Machine-learning estimates, not calculations

Calculations on P-3m1 PtSe2(0001) on P-4m2 InGaAs2(100) [zincblende (110)] with ML-estimated r2SCAN+rVV10 (remark: this method failed a lab check: work of separation) yield an interface separation energy of 0.32 J m-2.
Calculations on an Ag₃Sn(001)/LiGa(111) junction with ML-estimated r2SCAN+rVV10 yield an interface separation energy of 1.21 J m-2.